Approximate values from a learned model for materials that may not exist.

Calculations on the In0.25Al0.75As0.1875P0.8125/In0.625Al0.375As0.9375P0.0625 interface, (110) orientation, at the in-plane lattice constant of InP with ML-HSE06 with spin–orbit coupling (remark: this method failed a lab check) yield a conduction-band edge of In0.625Al0.375As0.9375P0.0625 above that of In0.25Al0.75As0.1875P0.8125 of -0.12 eV.

With ML-HSE06 with spin–orbit coupling, we obtain for Al0.8125Ga0.1875As0.125P0.875/In0.4375Ga0.5625P on In0.125Al0.875As(001) (remark: this method failed a lab check) a conduction-band edge of In0.4375Ga0.5625P above that of Al0.8125Ga0.1875As0.125P0.875 of 0.33 eV.

Calculations on the In0.0625Al0.25Ga0.6875N/In0.125Al0.1875Ga0.6875N interface, (10−10) orientation, at the in-plane lattice constant of GaN with ML-HSE06 with spin–orbit coupling (remark: this method failed a lab check) yield a conduction-band edge of In0.125Al0.1875Ga0.6875N above that of In0.0625Al0.25Ga0.6875N of -0.22 eV.

With ML-HSE06 with spin–orbit coupling, we obtain for the InxAl1−xSb (x = 0.8125)/InAs1−xPx (x = 0.1875) interface, (001) orientation, at the in-plane lattice constant of InP (remark: this method failed a lab check) a conduction-band edge of InAs0.8125P0.1875 above that of In0.8125Al0.1875Sb of -0.66 eV.

Calculations on the InxGa1−xAs (x = 0.75)/GaAs0.75P0.125Sb0.125 interface, (001) orientation, at the in-plane lattice constant of GaAs with ML-HSE06 with spin–orbit coupling (remark: this method failed a lab check) yield a conduction-band edge of GaAs0.75P0.125Sb0.125 above that of In0.75Ga0.25As of 0.58 eV.

Calculations on the InxGa1−xP (x = 0.6875)/InxAl1−xAs (x = 0.4375) interface, (001) orientation, at the in-plane lattice constant of GaSb with ML-HSE06 with spin–orbit coupling (remark: this method failed a lab check) yield a conduction-band edge of In0.4375Al0.5625As above that of In0.6875Ga0.3125P of 0.25 eV.

With ML-HSE06 with spin–orbit coupling, we obtain for InAs/In0.375Al0.375Ga0.25As0.5Sb0.5 on InAs(001) (remark: this method failed a lab check) a conduction-band edge of In0.375Al0.375Ga0.25As0.5Sb0.5 above that of InAs of 0.77 eV.

With ML-HSE06 with spin–orbit coupling, we obtain for the In0.5Al0.375Ga0.125As/GaAs1−xSbx (x = 0.5625) interface, (001) orientation, at the in-plane lattice constant of InP (remark: this method failed a lab check) a conduction-band edge of GaAs0.4375Sb0.5625 above that of In0.5Al0.375Ga0.125As of 0.16 eV.

With ML-HSE06 with spin–orbit coupling, we obtain for the InxAl1−xAs (x = 0.125)/InAs1−xPx (x = 0.625) interface, (001) orientation, at the in-plane lattice constant of GaAs (remark: this method failed a lab check) a conduction-band edge of InAs0.375P0.625 above that of In0.125Al0.875As of -0.51 eV.

Calculations on the InxGa1−xAs (x = 0.125)/InAs1−xPx (x = 0.375) interface, (001) orientation, at the in-plane lattice constant of InP with ML-HSE06 with spin–orbit coupling (remark: this method failed a lab check) yield a conduction-band edge of InAs0.625P0.375 above that of In0.125Ga0.875As of -0.10 eV.

Calculations on CdS/AlAs0.5Sb0.5 on In0.625Ga0.375As(001) with ML-HSE06 with spin–orbit coupling (remark: this method failed a lab check) yield a conduction-band edge of AlAs0.5Sb0.5 above that of CdS of 1.00 eV.

With ML-HSE06 with spin–orbit coupling, we obtain for the InxGa1−xAs (x = 0.8125)/Al0.3125Ga0.6875As0.4375Sb0.5625 interface, (001) orientation, at the in-plane lattice constant of In0.625Al0.375As (remark: this method failed a lab check) a conduction-band edge of Al0.3125Ga0.6875As0.4375Sb0.5625 above that of In0.8125Ga0.1875As of 0.89 eV.